Estimates, from a fitted model

Columns: ML-estimated enthalpy of formation from the elements [eV atom⁻¹]; ML-estimated thermal conductivity [W m⁻¹ K⁻¹]; ML-estimated Debye characteristic temperature [K]
SbHO2 is -1.2 2.35 245
Mn2O7Zn2 [Fd-3m] is -1.6 3.49 522
InAgS is -0.36 0.75 196
RbTlF4 is -2.3 1.36 192
IrO3 [Pm-3m] is -0.57 45.7 427
Y2N is -1.3 18.3 373
HgBr0.75Cl0.25 is -0.56 0.430 108
Sr3Nd2Se6 [Pa-3] is -2.2 1.29 227
pyrochlore Sm2Ge2O7 is -2.9 3.75 571
KCs2GdCl6 is -2.5 0.84 170
SrSb7 [P2_1/c] is -0.27 4.20 174
KCuS6 is -0.39 1.38 232
ordered K0.75Rb0.25AuI4 is -0.60 0.419 98.2
La2Sb0.1C2.849 is -0.39 2.48 331
PdPb3 [Pm-3m] is -0.17 18.1 130
IrSn3 is -0.30 9.1 252
RhP is -0.71 15.4 415
Sb2Te5 is -0.06 1.10 152
TiSeO4 is -2.1 1.81 364
Er2Co2O5 is -2.7 2.92 387
CuO4V is -1.7 3.64 393
Ho6Al21Co7 is -0.54 15.6 434
BaTmOF3 is -4.2 2.22 319
PtIn is -0.55 43.6 234
Y2MgH8 [P-3m1] is -0.52 4.64 567
FeBrO is -1.3 6.9 234
TiNi2Ge is -0.57 9.3 306
HfSn3 is -0.32 26.0 221
SnC is 0.49 161 465
LuFe10Mo2 is -0.03 9.2 398
Cs2CaCl4 is -2.6 0.96 177
GdZrOF5 is -4.1 1.90 355